Formula & Symmetry & Method & Resistivity times mean free path along worst axis [×10⁻¹⁶ Ω m²] \\
\hline
rhombohedral Ba$_{2}$Pd$_{6}$BAl & R$\bar{3}$m, no. 166 & ML-r²SCAN & 28.9 \\
tetragonal Mg$_{3}$FAg$_{4}$ & P4/mmm, no. 123 & ML-r²SCAN & 16.9 \\
ScGa3Te & Ibam & ML-r²SCAN & 56 \\
orthorhombic Sc$_{3}$PtSb$_{5}$ & Amm2, no. 38 & ML-r²SCAN & 56 \\